ML-r2SCAN+rVV10 predicts that Tl₂KHoF₆ [Fm3̄m] has a hole mass of 3.1 m_e. ML-r²SCAN predicts that La₄Ga₄FeB₂ [Pca2₁] has a shear modulus of 38 GPa. ML-r²SCAN predicts that a film of TiSb₂ on AlSb(001) has an interface energy of 1.0 J/m². ML-r²SCAN gives Mg2PtIrAl4 [Amm2] a plasma frequency of 5.4 eV.